To the reader: each result here is what a machine-learned model estimates the named functional would give, not a calculation or measurement. Some random noise has been added.

ML-r2SCAN predicts the segregation energy per dopant atom for Mg at a site normally held by Si at the Si(001) face beneath a layer of amorphous TaYO4 (remark: an idealized interface; a learned potential made the glass) to be -2.01 eV.
ML-HSE06 complex binding energy (sum of the two neutral formation energies minus that of the neutral pair) for germanium containing Pt at a site normally held by Ge and H occupying one Ge site as nearest neighbours: 1.6 eV.
With exchange and correlation described by ML-HSE06, the interstitial-to-cluster binding energy for Ge containing interstitial Ni attached to the vacancy-dopant cluster C3V (remark: all defects neutral) is 2.63 eV.
For an extra Cr atom between lattice sites at the boundary between Si(110) and a film of CoSi2 (remark: an idealized interface), the dopant segregation energy (best interface site relative to the semiconductor interior, negative if the interface is preferred) at the ML-r2SCAN level of theory is -3.0 eV.
For reference, the ML-r2SCAN work of separation (relaxed, with the impurity staying on whichever surface gives the lower energy) for Cu3Au(111) deposited over 2/3 ML of B on C49-type TiSi2(111) (remark: not checked against measurements) is about 1.9 J/m2.
Based on ML-HSE06, the neutral-pair binding energy (positive when the pair is more stable than its separate neutral parts) for one W atom in an interstitial position directly beside one Bi atom in place of a host Si atom in SiGe, ordered as zinc blende (the real alloy is random) is estimated at -0.6 eV.
ML-r2SCAN predicts the relaxed work of separation (cost per unit area of detaching the film, with the impurity on the more favourable face) for the Au(111)/Ti-ended PbTiO3(100) (tetragonal perovskite structure) boundary decorated with S impurities at 1.5e14 cm⁻² (remark: not checked against measurements) to be about 0.2 J/m².
The table lists the ML-HSE06 total binding energy for the vacancy-dopant cluster P2SV in germanium (remark: all defects neutral) as 4.67 eV.
Question: For an extra Ta atom between lattice sites located at the Si(001)/La boundary (remark: an idealized interface), what is the bulk-to-interface segregation energy in ML-r2SCAN? Answer: -2.0 eV.
